Machine-learning estimates, not calculations

We ran ML-estimated HSE06 on Ca on Hf's site next to Li on Zr's site in HfZrO4 in Pc (an ordered alloy) and found that its binding energy (positive if they attract) (Ca_Hf(-2) + Li_Zr(-3) → Ca_Hf–Li_Zr(-5)) is -0.74 eV.